Surrogate-model predictions

Calculations on P63/mmc Ti(10-11) on P6/mmm LaCu2(10-11) with surrogate r²SCAN+rVV10 yield a work of separation of 2.91 J/m^2.

Calculations on the LiPd(10-11)/LiF(100) interface with surrogate r²SCAN+rVV10 (remark: this method failed a lab check: work of separation) yield a work of separation of 0.56 J/m^2.

With surrogate r²SCAN+rVV10, we obtain for the HfIr3(110)/Rb2ZnCl4(001) interface (remark: this method failed a lab check: work of separation) a work of separation of 0.8 J/m^2.

Calculations on the YGe3(010)/SrHfO3(101) interface with surrogate r²SCAN+rVV10 (remark: this method failed a lab check: work of separation) yield a work of separation of 2.42 J/m^2.

Calculations on P6/mmm SrPd5(10-10) on Pnma Fe3C(010) with surrogate r²SCAN+rVV10 yield a work of separation of 4.33 J/m^2.

Calculations on the Hf5Te4(110)/IrGe(011) interface with surrogate r²SCAN+rVV10 yield a work of separation of 1.86 J/m^2.

Calculations on the V2O5(001)/KPrS2(0001) interface with surrogate r²SCAN+rVV10 yield a work of separation of 0.65 J/m^2.

With surrogate r²SCAN+rVV10, we obtain for Ti-terminated Ti5Si3(10−11) with an Ir(001) overlayer (remark: this method has passed no lab check, and failed one on pairs that react) a work of separation of 6.02 J/m^2.

With surrogate r²SCAN+rVV10, we obtain for the Ar(100)/Ca3VN3(100) interface a work of separation of 0.16 J/m^2.

Calculations on the RuO2(100)/YNi2(110) interface with surrogate r²SCAN+rVV10 yield a work of separation of 4.16 J/m^2.

Calculations on the LiZnP(110)/LaInO3(100) interface with surrogate r²SCAN+rVV10 yield a work of separation of 1.37 J/m^2.

Calculations on rutile-type TiO2(101) with a Zr(0001) overlayer with surrogate r²SCAN+rVV10 (remark: this method failed a lab check: a work of adhesion's change between two substrates) yield a work of separation of 2.91 J/m^2.

Calculations on R-3m CsICl2(10-11) on R-3 Ba2BiSbO6(11-20) with surrogate r²SCAN+rVV10 yield a work of separation of 0.63 J/m^2.

With surrogate r²SCAN+rVV10, we obtain for the ZnSe(100)/KMgF3(110) interface a work of separation of 0.46 J/m^2.

Calculations on the PrPt2(110)/La2Si2O7(011) interface with surrogate r²SCAN+rVV10 (remark: this method failed a lab check: work of separation) yield a work of separation of 1.59 J/m^2.

With surrogate r²SCAN+rVV10, we obtain for Rh(111) on LaInO3(010) (orthorhombic perovskite structure) (remark: this method failed a lab check: a work of adhesion's change between two substrates) a work of separation of 2.17 J/m^2.

Calculations on the Ca4As2O(001)/TaRuSb(110) interface with surrogate r²SCAN+rVV10 yield a work of separation of 1.24 J/m^2.

Calculations on Sn(100) on LaAlO3(10−10) (rhombohedral perovskite structure) with surrogate r²SCAN+rVV10 (remark: this method failed a lab check: a work of adhesion's change between two substrates) yield a work of separation of 0.69 J/m^2.

With surrogate r²SCAN+rVV10, we obtain for Ia-3 Lu2O3(110) on R-3m SrZrN2(10-14) a work of separation of 1.66 J/m^2.

Calculations on the Lu(0001)/LaZn(110) interface with surrogate r²SCAN+rVV10 yield a work of separation of 2.25 J/m^2.

With surrogate r²SCAN+rVV10, we obtain for Im-3m Mo(110) on Fm-3m Cu(111) a work of separation of 4.15 J/m^2.

With surrogate r²SCAN+rVV10, we obtain for the Pt2Si(112)/LaRu2(100) interface a work of separation of 3.26 J/m^2.

Calculations on the Ag2ZnSiS4(010)/Cu3PSe4(010) interface with surrogate r²SCAN+rVV10 yield a work of separation of 0.75 J/m^2.

With surrogate r²SCAN+rVV10, we obtain for the FeNi(001)/CaMg2Bi2(10-11) interface (remark: this method failed a lab check: work of separation) a work of separation of 1.12 J/m^2.

With surrogate r²SCAN+rVV10, we obtain for the V3B4(001)/Sr2In2O5(100) interface (remark: this method failed a lab check: work of separation) a work of separation of 2.94 J/m^2.

Calculations on the NiGe(101)/HfSi(001) interface with surrogate r²SCAN+rVV10 yield a work of separation of 3.1 J/m^2.

With surrogate r²SCAN+rVV10, we obtain for Fm-3m TiC(100) on Cmcm TaB(001) a work of separation of 3.75 J/m^2.

With surrogate r²SCAN+rVV10, we obtain for the ZrMo2(110)/Cu3Au(110) interface a work of separation of 4.03 J/m^2.

Calculations on Y2Si2O7(110) with a Rh(111) overlayer with surrogate r²SCAN+rVV10 (remark: this method failed a lab check: a work of adhesion's change between two substrates) yield a work of separation of 1.14 J/m^2.

With surrogate r²SCAN+rVV10, we obtain for the AlInN2(010) [wurtzite (10-10)]/Rh2O3(100) interface a work of separation of 1.93 J/m^2.

With surrogate r²SCAN+rVV10, we obtain for the Sr4As2O(001)/CdF2(111) interface a work of separation of 0.91 J/m^2.

Calculations on the BaCO3(101)/Ba4Sb2O(001) interface with surrogate r²SCAN+rVV10 yield a work of separation of 0.91 J/m^2.